Provenance: each value below was estimated by a machine-learned model emulating the named method, and none was calculated or measured. Some random noise has been added.

Surrogate HSE06 | the first-neighbour pair formed by one Zr atom in place of a host Si atom and a single Sr atom replacing Si in SiGe | binding energy (cost of moving the two defects far apart, all species neutral) | 1.0 eV
Our surrogate HSE06 estimate of the association energy (energy released on pairing, with all species neutral) for an interstitial Co atom with one Ag atom in place of a host Si atom as its nearest neighbour in silicon is 1.5 eV.
Next is Ge (Fd-3m) containing Ag at an interstitial site attached to a cluster of two C substituted next to a vacancy (remark: all defects neutral), where surrogate HSE06 puts the stepwise interstitial binding energy at 4.0 eV.
In the surrogate HSE06 description of an extra W atom between lattice sites in the first coordination shell of substitutional N on the Si site in Si (Fd-3m), the pairing energy (isolated neutral defects minus neutral pair, positive if bound) is 2.3 eV.
Estimated pairing energy (isolated neutral defects minus neutral pair, positive if bound) for Br occupying one Si site next to the Bi_Si substitutional defect in SiGe, ordered as zinc blende (the real alloy is random) (surrogate HSE06): about 1.06 eV.
For a system consisting of Zr on the Si sublattice directly beside Pt on a host lattice site in Si (Fd-3m) (remark: all defects neutral), the surrogate HSE06 defect-defect binding energy is 0.8 eV.
For a single Na interstitial held at a monovacancy with one N substituted in its first shell in Ge (Fd-3m), the incremental binding energy (separate cluster and interstitial minus the combined complex, all neutral) at the surrogate HSE06 level of theory is about 2.7 eV.
We report the surrogate HSE06 pair dissociation energy (energy needed to split the neutral pair into isolated neutral defects) for a defect pair in SiGe, ordered as zinc blende (the real alloy is random) with interstitial Cr next to an extra Na atom between lattice sites as 0.8 eV.
If you need the attachment energy (one extra neutral interstitial joining a neutral cluster, positive if bound) for the complex formed when Pt at an interstitial site joins the vacancy-dopant cluster CV in Ge, surrogate HSE06 gives 4.65 eV.
The surrogate HSE06 neutral-pair binding energy (positive when the pair is more stable than its separate neutral parts) for the nearest-neighbour configuration of Br on the Si sublattice and one Fe atom in an interstitial position in SiGe is 1.5 eV.
With surrogate HSE06, the pair binding energy (neutral charge states, negative if unbound) for substitutional Te paired with an interstitial Hf atom at nearest-neighbour distance in Si is about 0.46 eV.
Using surrogate HSE06, we find that the pair stabilization energy (energy saved by combining two neutral defects into a neutral complex) for substitutional Pt on the Si site and Ta substituting for Si side by side in SiGe, ordered as zinc blende (the real alloy is random) is about 2.03 eV.
The value we adopt for the surrogate HSE06 complex binding energy (sum of the two neutral formation energies minus that of the neutral pair) of the Mg-on-Si substitution as a nearest neighbour of the Mn_Ge substitutional defect in SiGe (F-43m) is about 0.07 eV.
